## amorphous Sc67Si9Se24
ML-r2SCAN+rVV10 results
remark: a learned potential made the glass
average bond length: 2.924 angstrom

## MgSb4Te8 [No. 119]
ML-r²SCAN results
elastic constant C44: 11.8 GPa

## TaCrB [No. 62]
ML-r²SCAN results
Young's modulus E: 484 GPa

## Ba(OCN)Br [No. 62]
ML-r²SCAN results
phonon contribution to the Helmholtz free energy (T = 200 K): 52.6 meV/atom

## zinc metatitanate (ZnTiO3) [No. 4], (11-1) face
ML-r²SCAN results
offset of occupied surface levels above the VB edge: 0.237 eV

## YTaSn [No. 129]
ML-r²SCAN results
lowest Drude plasma frequency: 2.11 eV

## MgGd2O4 [No. 62], 300 K
ML-r²SCAN results
median heat-carrier speed: 2.55 km s⁻¹

## SrLaSc3O7 [No. 35]
ML-HSE06 results
refractive index n: 2.00

## CuAlCr4Se8 [F-43m]
ML-r2SCAN and HSE06 results
maximum effective transverse piezoelectric coefficient e_31,f: 0.054 C/m²

## Cd2S2Se6 [No. 148]
ML-r2SCAN+rVV10 results
m_h* (DOS): 3.85 m_0

## TiZnBi2 [No. 62]
ML-r2SCAN+rVV10 results
volume: 23.5 Å³ per atom

## Mn2Pt9W [No. 42]
ML-r²SCAN results
estimated energy gap including spin-orbit interaction: 0.00 eV